Properties predicted by machine learning:

Calculations on a largely disordered Al3Ru electrode on amorphous ZrO2, with 4.5 interfacial O atoms per nm² with ML-r2SCAN (remark: a learned potential made the glass; this method failed a lab check) yield an effective work function of 3.61 eV.
Calculations on monolayer SnSe on a PtTe electrode with ML-r2SCAN+rVV10 with HSE06 band edges (remark: this method failed a lab check) yield an electron barrier of 1.23 eV.
Calculations on a Pt3Ti electrode on amorphous SiO2 with ML-r2SCAN (remark: a learned potential made the glass; this method failed a lab check) yield an effective work function of 4.68 eV.
Calculations on a (213)-oriented In2Ga surface [I4/mmm] with ML-r2SCAN yield a surface energy of 0.37 J/m².